Machine-learning estimates, not calculations

α-Al2O3 (space group R-3c), first-neighbour pair formed by substitutional Sn on the Al site and Ca occupying one Al site
functional: ML-HSE06
binding energy when E_F lies at mid-gap: 0.62 eV

HfZrO4 (space group Pc), substitutional Lu on the Hf site directly beside the H_i defect, an ordered alloy
functional: ML-HSE06
binding energy (attraction positive) for Lu_Hf(0) + H_i(+1) → Lu_Hf–H_i(+1): 0.11 eV

polar orthorhombic HfO2, substitutional Ca on the Hf site and Ca occupying one Hf site side by side
functional: ML-estimated HSE06
binding energy (positive if they attract) (Ca_Hf(0) + Ca_Hf(0) + h⁺ → Ca_Hf–Ca_Hf(+1)): 0.92 eV

wurtzite GaN, B_Ga-O_i complex
functional: ML-predicted HSE06
binding energy evaluated at the valence band's top: 1.29 eV

low quartz (SiO2), Hf on Si's site next to S on O's site
functional: estimated HSE06
fixed-charge binding energy for Hf_Si(-1) + S_O(0) + e⁻ → Hf_Si–S_O(-2): 1.11 eV

zinc-blende SiC, substitutional Pt on the Si site directly beside Sr occupying one Si site
functional: estimated HSE06
complex binding energy for total charge -1: 0.69 eV